Estimates, from a fitted model

For each compound: ML-estimated bandgap [eV]; ML-estimated thermal conductivity κ [W m⁻¹ K⁻¹]; ML-estimated bulk modulus K [GPa]
BaCe₂S₄: 2.13, 1.08, 61
Mg2PbO4: 2.79, 5.7, 137
Ba₄KIn₅Se₁₂: 2.19, 0.57, 28.3
Fe0.3Pb0.7Se: 0.57, 0.70, 40.4
Tl₂SeCl₆: 2.52, 0.56, 20.4
Cs₀.₉K₀.₁I₃: 1.65, 0.316, 6.3
Tb₂S₁.₈Se₁.₂: 2.28, 2.29, 72
CsCeTe3O8: 2.79, 1.05, 36.1
Bi0.46In1.54Se2.96S0.04: 1.24, 0.60, 32.6
Ta0.3V1.7P2PbS10: 1.30, 1.05, 24.0
Na₀.₆Li₀.₄ZnBO₃: 3.47, 2.42, 71
Cs₃YBr₆: 5.38, 0.52, 12.7
HO₀.₉₇Se₀.₀₃: 4.64, 1.69, 13.4
Sr₃SnGeSb₂S₁₀: 2.01, 0.69, 33.3
Na₂MnV₀.₂₄P₃.₇₆O₁₂ (space group Pnma): 2.74, 2.59, 60
ZnIn₂Se₃.₃₁Te₀.₆₉: 1.72, 1.89, 37.1